Estimates, from a fitted model

# ML-estimated band gap [eV]; ML-estimated atomic volume [Å³]; ML-estimated compression modulus [GPa]; ML-estimated Young modulus [gigapascals]; ML-estimated room-temperature thermal conductivity [W/(m K)]
BaGe₃As₃, 1.0, 25.7, 39, 59, 1.49
Pb₀.₄Ca₀.₃Ba₀.₀₆Sr₀.₂₄MoO₄, 3.5, 14.34, 72, 79, 1.80
Ba₂AsBiSe₅, 1.2, 30.2, 37, 49.5, 0.486
Cd₀.₃₂Hg₀.₆₈Te, 0.22, 33.7, 42, 38.5, 0.97
BiCsSb₆S₁₁, 1.5, 26.0, 28, 37.5, 0.65
NbBa₂P₄B, 1.3, 24.5, 50, 71, 2.60
NaMnInGeS6, 2.4, 22.9, 35, 42.5, 1.23
Rb₀.₀₂Cu₀.₉₈O, 1.3, 10.94, 100, 89, 6.2
Ca₃Cr₀.₀₈Mo₀.₉₂N₄, 2.3, 15.90, 80, 104, 4.47
Mn₂VO₄, 1.8, 11.52, 130, 115, 2.79
FeAg2SnSe4, 1.0, 25.8, 48, 40.2, 0.72
Mo0.49W0.51S2, 2.0, 17.75, 55, 99, 77
SnS₀.₅O₀.₅, 1.1, 21.2, 33, 54, 2.11
Zn₃PN, 1.1, 14.13, 110, 150, 4.51
TlRbNa₃Se₄, 1.7, 29.4, 19, 24.3, 0.473
YAgSe₂, 1.9, 24.8, 54, 62, 1.00
La₂CaSe₃S, 2.3, 25.9, 61, 75, 1.28
Dy1.92V0.08O3, 4.2, 14.82, 150, 172, 5.2
Cs0.2Rb0.8SnI3, 1.6, 43.4, 13, 17.6, 0.304
Al0.04Ga0.96As, 1.5, 22.7, 74, 110, 17.6
Sr4PtTi3O12, 2.4, 12.00, 160, 205, 2.82
LiV3H2O9, 2.8, 11.35, 37, 59, 2.02
SnCs₂Br₅Cl, 3.2, 35.0, 11, 14.4, 0.52
SnGa₂SbO₆, 3.3, 13.35, 100, 111, 3.37
RbInSnTe4, 1.2, 38.8, 14, 21.5, 0.62
Cu₃Mo₁.₉₄W₀.₀₆O₉, 2.3, 13.83, 47, 69, 2.19
Ca₄PAsO, 1.8, 22.3, 63, 102, 1.97
YCl₂.₇₆F₀.₂₄, 6.3, 26.5, 29, 33.8, 1.31
HgLu₂Se₄, 1.3, 26.7, 64, 56, 1.30
ScAl0.9B0.1O3, 6.3, 9.71, 210, 288, 6.5
Ca3InRhO6, 2.6, 12.45, 140, 166, 2.04
ZnNa₂GeSe₄, 2.4, 23.9, 29, 33.2, 0.92